Machine-learned estimates follow: all values approximate what the named method would give, and none is a calculation or measurement. Some random noise has been added.

The relaxed work of separation that ML-predicted DFT (r2SCAN) assigns to Sn(100) on LiTaO3(10-10) (lithium niobate structure) with B impurities at 3.6e14 cm⁻² between them (remark: not checked against measurements) is 0.0 J m-2.
Estimated relaxed work of separation (impurity left on the energetically preferred surface) for Sr(001) on ZrN(110) (rock salt structure) with 4.5e14 atoms/cm² of Cl trapped beneath the film (remark: not checked against measurements) (ML-predicted DFT (r2SCAN)): about 1.23 J m-2.
Question: For CuAu(101) on Ta2C(01-11) (anti-CdI2 structure) with N impurities at 1.9e14 cm⁻² between them (remark: this method has passed no lab check, and failed one on pairs that react), what is the relaxed separation energy per unit area in ML-predicted r2SCAN+rVV10? Answer: 2.6 J m-2.
With ML-predicted DFT (r2SCAN), the interfacial work of separation (both surfaces relaxed, impurity retained by the one that binds it more strongly) for the Sn(100)/ZnAl2O4(001) (spinel structure) interface after the addition of 2.3 atoms of S per square nanometre (remark: not checked against measurements) is 0.1 J m-2.
Question: For W(110) on B-ended HfB2(0001) (aluminium diboride structure) with O impurities at 1.3e15 cm⁻² where the two meet (remark: this method has passed no lab check, and failed one on pairs that react), what is the work of separation (relaxed, with the impurity staying on whichever surface gives the lower energy) in ML-predicted r2SCAN+rVV10? Answer: about 0.8 J m-2.
Method: ML-predicted DFT (r2SCAN); property: separation energy per unit area (after relaxation, impurity kept on the side that minimizes the energy); structure: Sn(100) in contact with WSi2(001) (molybdenum disilicide structure) across an interface containing O at 7.8 atoms per nm² (remark: not checked against measurements); value: about 0.80 J m-2.
The value we adopt for the ML-predicted r2SCAN+rVV10 work of separation of the Ni(111)/TaN(001) (rock salt structure) interface with 4.2 H atoms per square nanometre (remark: this method has passed no lab check, and failed one on pairs that react) is 3.2 J m-2.
System: Na(110) on OsB2(110) (ruthenium diboride structure) with 5.4 O atoms per square nanometre between them (remark: this method has passed no lab check, and failed one on pairs that react); functional: ML-predicted r2SCAN+rVV10; impurity-modified work of separation: 2.20 J m-2.
With exchange and correlation described by ML-predicted DFT (r2SCAN), the work of separation after relaxation for In(101) on ScB2(10-11) (aluminium diboride structure) with O at a dose of 1.3e15 cm^-2 trapped beneath the film (remark: not checked against measurements) is 0.5 J m-2.
For Ir(111) deposited over S at 13.0 atoms per nm² on B-ended VB2(0001) (aluminium diboride structure) (remark: this method has passed no lab check, and failed one on pairs that react), the ML-predicted r2SCAN+rVV10 separation energy per unit area (after relaxation, impurity kept on the side that minimizes the energy) is 1.4 J m-2.
For a film of Sn(100) on Nb2O5(111) (B-type pentoxide structure) with H at 0.20 monolayer coverage at the interface (remark: not checked against measurements), the work of separation (relaxed separated slabs minus the joined interface, per unit area, with the impurity on its preferred side) expected from ML-predicted DFT (r2SCAN) is about 0.29 J m-2.
We consider the CuPd(110)/PtCoO2(11-20) (delafossite structure) boundary decorated with an amount of Cl equivalent to 1/3 ML (remark: not checked against measurements), for which the ML-predicted DFT (r2SCAN) relaxed separation work is 0.50 J m-2.
For a film of Ag(111) on MoO2(-101) (tugarinovite structure) with H at a coverage of 0.93 ML at the interface (remark: not checked against measurements), the relaxed interfacial work of separation at the ML-predicted DFT (r2SCAN) level of theory is 0.03 J m-2.
Note that the ML-predicted DFT (r2SCAN) relaxed adhesion energy (work per area to split the interface, minimized over which surface keeps the impurity) for Au(001) bonded to VN(110) (rock salt structure) with a sheet density of 1.1e15 F atoms per cm² in between (remark: not checked against measurements) is 0.1 J m-2.
For an interface holding 5.0 atoms/nm² of C between Cu(001) and Al-ended V2AlC(0001) (211 MAX structure) (remark: this method has passed no lab check, and failed one on pairs that react), the ML-predicted r2SCAN+rVV10 relaxed separation work is 3.13 J m-2.
Within the ML-predicted r2SCAN+rVV10 approximation, the relaxed separation energy per unit area for the In(101)-on-ZrO2(001) (baddeleyite structure) interface carrying Cl impurities at 1.4e15 cm⁻² (remark: this method failed a lab check: a work of adhesion's change between two substrates) takes the value 0.2 J m-2.
